# Estimates from a network trained on simulations for real and hypothetical materials (not simulated directly)

Q: What does ML-r²SCAN+rVV10 give for GaCrS3 (Cmc21)?
A: The mean field temperature is 155 K.